# Learned estimates of DFT results for real and hypothetical materials (not calculations)

1. glassy Si0.97Zr0.03O0.211N1.193: ML-r2SCAN with HSE06's shift (remark: a learned potential made the glass; this method failed a lab check) predicted Tauc gap 3.9 eV
2. Ta3Co2In (P4/mmm): ML-r2SCAN plasma frequency 3.3 eV
3. Ag(111)/AlN(11−20) stack: ML-r2SCAN+rVV10 (remark: this method failed a lab check) work of separation 1.2 J/m²
4. Ir(111)/NaCl(001) stack: ML-r2SCAN+rVV10 with HSE06 band edges electron barrier 3.6 eV
5. CsTiBO4 (P63mc), (21-31) surface: ML-r2SCAN ionization potential 5.6 eV
6. Mn in Ta at 850 K: ML-r2SCAN free energy of segregation to grain boundaries -0.7 eV
7. Cs2RbMgF6 (Fm-3m): ML-r2SCAN formation energy -3.0 eV/atom
8. Ca3ReTeWO13 (C2/m): ML-r2SCAN formation energy -2.2 eV/atom
9. ThCo4Ga (Cccm): ML-r2SCAN bulk modulus 137 GPa
10. In6B5H20C30Cl9 (P-1): ML-HSE06 predicted band gap 1.5 eV
11. ScTiN (110) (Cmmm): ML-r2SCAN adsorption energy of N by r2SCAN -2.9 eV
12. P63/mmc MoS2(0001) on Pbca PdSe2(001): ML-r2SCAN+rVV10 (remark: this method failed a lab check) work of separation 0.3 J/m²